Estimated by a model fitted to DFT

Task: estimate the estimated r2SCAN+rVV10 result for hexagonal LiO(11-20)/orthorhombic Sc2Se3(001).
Answer: work of separation 1.4 J/m²

Q: What does estimated r2SCAN+rVV10 give for Fm-3m K2Se(111) on Fm-3m Mg2Sn(110)?
A: The work of separation is 0.4 J/m².